Rough figures, taken from calculations and perturbed at random

| Crystal | Space group | Case | Functional | Remark | Result |
|---|---|---|---|---|---|
| 4H-SiC | P63mc | interstitial N next to interstitial O | approximate HSE06 | N_i–O_i can rearrange into a lower defect; at or just beyond a band edge in HSE06 | transition level above valence band (-1/-3) 3.11 eV |
| 2H-S2W | P63/mmc, No. 194 | V_S–V_S | approximate HSE06 | v_S–v_S(-2) has its parts in two layers | transition level above valence band (-1/-2) 1.31 eV |
| HfSiO4 | I41/amd | Al on Si's site next to Si on Hf's site | approximate HSE06 | Al_Si–Si_Hf can rearrange into a lower defect | binding energy (positive if they attract) (Al_Si(-1) + Si_Hf(-2) → Al_Si–Si_Hf(-3)) -0.32 eV |
| monoclinic O2Zr | P21/c, No. 14 | Sc_Zr–Sc_Zr | approximate HSE06 | the host may rearrange around Sc_Zr(+1) | binding energy (positive if they attract) (Fermi level at the host's own trapped hole's level) 1.08 eV |
| tetragonal O2Sn | P42/mnm, No. 136 | Sb_i diffusion, rutile, q=+5 | approximate HSE06 | In r2SCAN a form with the displaced host atom further from the guest, or the host further rearranged, lies up to 0.4 eV below the lowest compact form | migration barrier (along [0 0 1]) 1.75 eV |
| 2H-Se2W | - | Re_W–H_i | approximate HSE06 | the donor level of Re_W is probably too deep | binding energy (positive if they attract) (Re_W(0) + H_i(0) → Re_W–H_i(0)) 0.57 eV |
| 2H-MoS2 | P63/mmc | C on S's site next to W on Mo's site | approximate HSE06 | - | binding energy (positive if they attract) (C_S(0) + W_Mo(0) → C_S–W_Mo(0)) -0.16 eV |
| α-quartz O2Si | P3221, No. 154 | S_O–S_O | approximate HSE06 | - | binding energy (positive if they attract) (S_O(0) + S_O(0) → S_O–S_O(0)) 0.03 eV |